ML estimates for known or invented materials (not simulated directly):

According to ML-r2SCAN, a neutral B vacancy (VB) in Fe$_2$AlB$_2$ (space group #141) (B-rich) has a defect formation energy of 0.8 eV.